# Machine-learning estimates for real and hypothetical materials (not first-principles results)

| crystal | space group | system | method | remark | result |
|---|---|---|---|---|---|
| trigonal Mg4Ta2O9(0001)/rhombohedral Al2O3(01-12) heterojunction | - | - | ML-r²SCAN+rVV10 with HSE06 band edges | - | valence band offset Ev(Mg4Ta2O9) − Ev(Al2O3) -0.49 eV |
| iridium (Ir) | Fm-3m, cubic | isolated Hf impurity | ML-r²SCAN | - | enthalpy of solution from the pure element -2.50 eV |
| Fr3CdTe3 | C2/m, monoclinic | neutral Te-site vacancy, Te-rich regime | ML-r²SCAN+rVV10 | - | formation enthalpy 1.13 eV |
| Bi(0001)/single-layer TiS3 contact | - | - | ML-r²SCAN+rVV10 with HSE06 band edges | this method failed a lab check | n-type Schottky barrier height 0.24 eV |
| Au(001) on LaAlO3(10−10) (rhombohedral perovskite structure) | - | - | ML-r²SCAN+rVV10 with HSE06 band edges | - | n-type Schottky barrier height 2.44 eV |
| crystalline Ir3Ru on amorphous ZrO2 | - | - | ML-r²SCAN | a learned potential made the glass | work of separation W_sep without relaxation 1.55 J/m^2 |
| HfPt3(110) slab | Pm-3m, cubic | - | ML-r²SCAN | - | work function φ 4.61 eV |
| Fm-3m VN(100) on R-3m MgAl2Se4(0001) | - | - | ML-r²SCAN+rVV10 with HSE06 band edges | this method failed a lab check | n-type Schottky barrier height 0.19 eV |
| Tl2Cu2SnS4(110) slab | Fmm2, orthorhombic | - | ML-r²SCAN+rVV10 | - | valence band maximum below the vacuum level 4.76 eV |
| TiIrB | Pnma | (230) surface | ML-r²SCAN | - | work function φ 4.45 eV |
| 1T-TaSe2/single-layer WSi2N4 contact | - | - | ML-r²SCAN+rVV10 with HSE06 band edges | this method failed a lab check | n-type Schottky barrier height 2.01 eV |
| interface of In0.1875Al0.0625Ga0.75As with Si1−xGex (x = 0.25), coherently strained to (001)-oriented GaAs | - | - | ML-HSE06 + spin-orbit coupling | this method failed a lab check | conduction band offset Ec(Si0.75Ge0.25) − Ec(In0.1875Al0.0625Ga0.75As) -0.31 eV |